Surrogate-model predictions

[surrogate r2SCAN+rVV10] tetragonal YSi₂(001) grown on TmAu(110): work of separation = 2.38 J/m²
[surrogate r2SCAN+rVV10] FeCo(110) grown on Co₂MnSi(110): work of separation = 5.16 J/m²
[surrogate r2SCAN+rVV10] P-6m2 WN(10-10) on P-62m TaN(10-11): work of separation = 2.34 J/m²
[surrogate r2SCAN+rVV10] Zr₂InN(0001) grown on LaZn(100): work of separation = 3.13 J/m²
[surrogate r2SCAN+rVV10] Mo₂C(111) grown on ScNbO₄(111̄) (remark: this method failed a lab check: work of separation): work of separation = 2.2 J/m²
[surrogate r2SCAN+rVV10] P63/mmc Zr(0001) on P63/mmc Ru(10-10): work of separation = 5.7 J/m²
[surrogate r2SCAN+rVV10] Pnnm PtGe2(110) on P63/mmc Ti(10-11): work of separation = 3.46 J/m²
[surrogate r2SCAN+rVV10] Fm-3m CaS(100) on Fm-3m PbSe(100): work of separation = 0.38 J/m²